Surrogate-model predictions (not simulated directly)

With ML-HSE, we obtain for Ni$_{9}$Mg$_{3}$C$_{2}$P (P$\bar{3}$m1) a predicted band gap of 0.00 eV.
Calculations on amorphous HfSiO$_{4}$ with an Ir$_{3}$Cu overlayer with ML-r²SCAN (remark: a learned potential made the glass) yield a unrelaxed work of separation of 0.98 J/m².
With ML-HSE, we obtain for Na$_{8}$N$_{2}$Te (I4$_{1}$md) an electronic permittivity of 4.68.
Calculations on SnCu$_{6}$O$_{8}$ (Fm$\bar{3}$m) with ML-r²SCAN yield a shear modulus of 41.6 GPa.
With ML-r²SCAN, we obtain for DyNi3Ge9 (R32) a plasma frequency of 3.28 eV.
With ML-r²SCAN, we obtain for MnV2Se4S2 (Cm) a formation energy of -0.82 eV/atom.
Calculations on Sn$_{2}$P$_{2}$O$_{12}$S (Cc) with ML-r²SCAN yield a hole mass of 7.0 m_e.
Calculations on Ba35Hg29Bi8 (Cmmm) with ML-r2SCAN+D4 yield a bulk modulus of 25.8 GPa.